Estimates for ideal, clean interfaces

At the ML-predicted r2SCAN+rVV10 level, H-phase Ti2AlN(0001) with a cubic TiRu(111) overlayer shows a work of separation (WoS) of 4.78 J m-2.

At the ML-predicted r2SCAN+rVV10 level, cubic V3Sb(100) with a CsCl-type VTc(100) overlayer shows a work of separation (WoS) of 5.1 J m-2.

At the ML-predicted r2SCAN+rVV10 level, cubic SrTiO3(100) with a tetragonal Rb2CaH4(001) overlayer shows a work of separation (WoS) of 0.54 J m-2.

According to ML-predicted r2SCAN+rVV10, orthorhombic perovskite NaMgF3(010) with a monoclinic HfSe3(001) overlayer has a work of separation (WoS) of 0.27 J m-2.

At the ML-predicted r2SCAN+rVV10 level, Sn(100) deposited on AlF3(10−10) (rhombohedral trifluoride structure) (remark: this method failed a lab check: a work of adhesion's change between two substrates) shows an interfacial cleavage energy of 0.22 J m-2.

At the ML-predicted r2SCAN+rVV10 level, P-31m PbSb2O6(10-11) on R-3m NaN3(01-12) shows a work of separation (WoS) of 0.74 J m-2.

At the ML-predicted r2SCAN+rVV10 level, orthorhombic TcP3(100) with a CsCl-type TbMg(111) overlayer (remark: this method failed a lab check: work of separation) shows a work of separation (WoS) of 2.92 J m-2.

According to ML-predicted r2SCAN+rVV10, tetragonal InBi(102) with a tetragonal VNi3(112) overlayer has a work of separation (WoS) of 2.32 J m-2.

According to ML-predicted r2SCAN+rVV10, hexagonal ScAl3C3(0001) with an orthorhombic CsCuO(010) overlayer has a work of separation (WoS) of 1.94 J m-2.

At the ML-predicted r2SCAN+rVV10 level, cubic Si(111) with a monoclinic MgV2O6(001) overlayer shows a work of separation (WoS) of 1.09 J m-2.

At the ML-predicted r2SCAN+rVV10 level, hexagonal LiPd(10-11) with a tetragonal Pt3Ge(101) overlayer shows a work of separation (WoS) of 2.94 J m-2.

At the ML-predicted r2SCAN+rVV10 level, orthorhombic Ag2GeS3(010) with a cubic CoSi2(111) overlayer (remark: this method failed a lab check: work of separation) shows a work of separation (WoS) of 1.61 J m-2.

According to ML-predicted r2SCAN+rVV10, Pnma SrCaSn(100) on I-42m Cu2ZnGeS4(103) has a work of separation (WoS) of 1.51 J m-2.

According to ML-predicted r2SCAN+rVV10, body-centered cubic Ta(100) with an orthorhombic Ta5B6(010) overlayer has a work of separation (WoS) of 5.94 J m-2.

At the ML-predicted r2SCAN+rVV10 level, hexagonal LaSeF(10-10) with a cubic CrN(100) overlayer shows a work of separation (WoS) of 1.01 J m-2.

At the ML-predicted r2SCAN+rVV10 level, orthorhombic SrBi2Ta2O9(100) with a tetragonal BaMoO4(112) overlayer shows a work of separation (WoS) of 0.94 J m-2.

At the ML-predicted r2SCAN+rVV10 level, cubic Rb2Se(110) with a face-centered cubic Pd(100) overlayer (remark: this method failed a lab check: work of separation) shows a work of separation (WoS) of 1.22 J m-2.

According to ML-predicted r2SCAN+rVV10, orthorhombic Ca2Sn(100) with a cubic TiRu(100) overlayer (remark: this method failed a lab check: work of separation) has a work of separation (WoS) of 2.35 J m-2.

According to ML-predicted r2SCAN+rVV10, cubic CaTe(100) with a trigonal Tm2O2S(0001) overlayer has a work of separation (WoS) of 0.6 J m-2.

According to ML-predicted r2SCAN+rVV10, trigonal GeO2(10-11) with a tetragonal Mo5Ge3(110) overlayer (remark: this method failed a lab check: work of separation) has a work of separation (WoS) of 2.43 J m-2.

According to ML-predicted r2SCAN+rVV10, cubic GaAs(110) with a cubic MgAg(110) overlayer (remark: this method failed a lab check: work of separation) has a work of separation (WoS) of 1.33 J m-2.

At the ML-predicted r2SCAN+rVV10 level, TiAl(101) deposited on RhSi(001) (FeSi structure) (remark: this method has passed no lab check, and failed one on pairs that react) shows an interfacial cleavage energy of 3.53 J m-2.

According to ML-predicted r2SCAN+rVV10, orthorhombic Ir2Si(001) with a tetragonal YB4(110) overlayer has a work of separation (WoS) of 4.11 J m-2.

According to ML-predicted r2SCAN+rVV10, orthorhombic SrSnO3(010) with an orthorhombic Y3Ge5(011) overlayer (remark: this method failed a lab check: work of separation) has a work of separation (WoS) of 2.33 J m-2.

At the ML-predicted r2SCAN+rVV10 level, hexagonal BeO(10-10) with a body-centered cubic V(110) overlayer (remark: this method failed a lab check: work of separation) shows a work of separation (WoS) of 1.6 J m-2.

According to ML-predicted r2SCAN+rVV10, rhombohedral PdCoO2(0001) with a fcc Cu(110) overlayer has a work of separation (WoS) of 4.22 J m-2.

At the ML-predicted r2SCAN+rVV10 level, CrB-type TaB(010) with a cubic ZrRu(100) overlayer shows a work of separation (WoS) of 7.39 J m-2.

At the ML-predicted r2SCAN+rVV10 level, rutile-type RuO2(101) with a face-centered cubic Pt(111) overlayer shows a work of separation (WoS) of 1.95 J m-2.

According to ML-predicted r2SCAN+rVV10, P4/mmm FeNi(101) on I4/mmm Bi2O2Se(101) (remark: this method failed a lab check: work of separation) has a work of separation (WoS) of 1.47 J m-2.

At the ML-predicted r2SCAN+rVV10 level, hexagonal Cd(0001) with an orthorhombic CoB(110) overlayer shows a work of separation (WoS) of 2.09 J m-2.

At the ML-predicted r2SCAN+rVV10 level, cubic TiRu(111) with a monoclinic MoO2(100) overlayer shows a work of separation (WoS) of 3.06 J m-2.

According to ML-predicted r2SCAN+rVV10, R-3c LaAlO3(10-14) on Pmc21 AlGaN2(100) [wurtzite (11-20)] has a work of separation (WoS) of 2.23 J m-2.